We used a machine-learned model to estimate what the named method would give for every value below; these are not calculations or measurements. Some random noise has been added.

The entry for B at a site normally held by Si at the junction of ScNiSi and Si(001) (remark: an idealized interface) records the ML-predicted r2SCAN interface segregation energy as about -1.00 eV.
The best-site segregation energy for an interstitial Al atom at the interface of Mo2C on SiGe(001) (remark: an idealized interface), according to ML-predicted r2SCAN, is about -3.5 eV.
If ML-predicted r2SCAN is used for substitutional Ga on the Si site placed at the NbB2-on-Si(110) interface (remark: an idealized interface), the resulting bulk-to-interface segregation energy is -0.9 eV.
For a system consisting of the C_i defect at an interface site in the HfNi2Si2 (relaxed from COD 1539240)/Si(001) stack (remark: an idealized interface), the ML-predicted r2SCAN dopant segregation energy (best interface site relative to the semiconductor interior, negative if the interface is preferred) is -2.4 eV.
Going by ML-predicted r2SCAN, the segregation energy (dopant energy at the best interface site minus that inside the semiconductor) for the Zr_i defect where Tl meets Ge(001) (remark: an idealized interface) should be -1.45 eV.
With exchange and correlation described by ML-predicted r2SCAN, the interfacial segregation energy (energy at the preferred interface site, taking the semiconductor interior as zero) for the TiAl3 (D022)/Ge(001) heterointerface hosting Ga on a host lattice site (remark: an idealized interface) is -0.7 eV.
Property: segregation energy per dopant atom; system: one Fe atom in an interstitial position at the interface between Co and SiGe(110) (remark: an idealized interface); ML-predicted r2SCAN value: -2.7 eV.
Here the dopant segregation energy (best interface site relative to the semiconductor interior, negative if the interface is preferred) for the B-on-Si substitution at the buried interface of HfGe (FeB type)-covered Si(001) (remark: an idealized interface) is given by ML-predicted r2SCAN as -1.17 eV.
The table lists the ML-predicted r2SCAN bulk-to-interface segregation energy for the O_i defect at the interface that Si(001) forms with ScZn (remark: an idealized interface) as about -1.9 eV.
With ML-predicted r2SCAN, the segregation energy (minimum dopant energy over interface sites minus its energy within the semiconductor) for vanadium at an interstitial site at the plane of contact between Re and Si(110) (remark: an idealized interface) is -2.40 eV.
At the ML-predicted r2SCAN level, the segregation energy (dopant energy at the best interface site minus that inside the semiconductor) for Cu at an interstitial site at the plane of contact between Rh2Si and Si(111) (remark: an idealized interface) is about -1.81 eV.
Note that the ML-predicted r2SCAN interfacial segregation energy for an extra Cr atom between lattice sites where Pt7Cu (relaxed from COD 9017665) meets Si(110) (remark: an idealized interface) is -1.6 eV.
For reference, the ML-predicted r2SCAN bulk-to-interface transfer energy (dopant energy at the best interface site minus that in the semiconductor) for Cl at an interstitial site at the EuSi2/SiGe(001) interface (remark: an idealized interface) is -5.3 eV.
